## TiS₂/1L-SnO junction
ML-r2SCAN+rVV10 results
unrelaxed work of separation W_sep: 0.25 J/m²

## TiN(110)/1L-MoSSe (Se side down) junction
ML-r2SCAN+rVV10 results
unrelaxed work of separation W_sep: 1.11 J/m²

## Tl(0001)/1L-BiOCl junction
ML-r2SCAN+rVV10 results
unrelaxed work of separation W_sep: 0.33 J/m²

## TiN(110)/1L-ZrS₂ junction
ML-r2SCAN+rVV10 results
unrelaxed work of separation W_sep: 1.72 J/m²

## PdBi₂/1L-BiOI junction
ML-r2SCAN+rVV10 results
unrelaxed work of separation W_sep: 0.29 J/m²

## Rh(111)/1L-ZrS₃ junction
ML-r2SCAN+rVV10 results
unrelaxed work of separation W_sep: 2.56 J/m²

## CoSi₂(110)/1L-Sb₂Te₃ junction
ML-r2SCAN+rVV10 results
unrelaxed work of separation W_sep: 1.19 J/m²

## PdTe₂/1L-Bi₂Te₃ junction
ML-r2SCAN+rVV10 results
unrelaxed work of separation W_sep: 0.30 J/m²

## monolayer HfS2 on Ti(0001)
ML-r2SCAN+rVV10 results
unrelaxed work of separation W_sep: 3.16 J/m²

## NbS₂/1L-PtTe₂ junction
ML-r2SCAN+rVV10 results
unrelaxed work of separation W_sep: 0.40 J/m²

## monolayer SnSe2 on IrO2(110)
ML-r2SCAN+rVV10 results
unrelaxed work of separation W_sep: 0.70 J/m²

## W(110)/1L-TiS₃ junction
ML-r2SCAN+rVV10 results
unrelaxed work of separation W_sep: 5.43 J/m²

## Ti(10-11)/1L-phosphorene junction
ML-r2SCAN+rVV10 results
unrelaxed work of separation W_sep: 6.22 J/m²

## Mo(110)/1L-PtTe₂ junction
ML-r2SCAN+rVV10 results
unrelaxed work of separation W_sep: 1.95 J/m²

## Td-MoTe₂/1L-SnSe junction
ML-r2SCAN+rVV10 results
unrelaxed work of separation W_sep: 0.36 J/m²

## monolayer GeS on Pt(110)
ML-r2SCAN+rVV10 results
unrelaxed work of separation W_sep: 3.66 J/m²

## monolayer PtS2 on Mg(10-10)
ML-r2SCAN+rVV10 results
unrelaxed work of separation W_sep: 1.71 J/m²

## Zn(0001)/1L-InSe junction
ML-r2SCAN+rVV10 results
unrelaxed work of separation W_sep: 0.35 J/m²

## Td-MoTe₂/1L-SnO junction
ML-r2SCAN+rVV10 results
unrelaxed work of separation W_sep: 0.20 J/m²

## monolayer WS2 on CoSi2(111)
ML-r2SCAN+rVV10 results
unrelaxed work of separation W_sep: 0.36 J/m²

## Nb₂CS₂/1L-ZrS₃ junction
ML-r2SCAN+rVV10 results
unrelaxed work of separation W_sep: 0.29 J/m²

## Cu(110)/1L-SnS junction
ML-r2SCAN+rVV10 results
unrelaxed work of separation W_sep: 1.42 J/m²

## Ru(11-20)/1L-ZrSe₃ junction
ML-r2SCAN+rVV10 results
unrelaxed work of separation W_sep: 3.93 J/m²

## Ru(10-11)/1L-PtS₂ junction
ML-r2SCAN+rVV10 results
unrelaxed work of separation W_sep: 2.52 J/m²

## TaSe₂/1L-WSe₂ junction
ML-r2SCAN+rVV10 results
unrelaxed work of separation W_sep: 0.32 J/m²

## Mg(0001)/1L-GeS junction
ML-r2SCAN+rVV10 results
unrelaxed work of separation W_sep: 0.69 J/m²

## Zn(0001)/1L-ZrSe₃ junction
ML-r2SCAN+rVV10 results
unrelaxed work of separation W_sep: 0.73 J/m²

## monolayer phosphorene on Cu(111)
ML-r2SCAN+rVV10 results
unrelaxed work of separation W_sep: 1.49 J/m²

## Bi(01-12)/1L-GaS junction
ML-r2SCAN+rVV10 results
unrelaxed work of separation W_sep: 0.27 J/m²

## Au(100)/1L-PtTe₂ junction
ML-r2SCAN+rVV10 results
unrelaxed work of separation W_sep: 1.06 J/m²

## Au(100)/1L-HfSe₂ junction
ML-r2SCAN+rVV10 results
unrelaxed work of separation W_sep: 0.66 J/m²

## AuIn₂(111)/1L-GaSe junction
ML-r2SCAN+rVV10 results
unrelaxed work of separation W_sep: 0.30 J/m²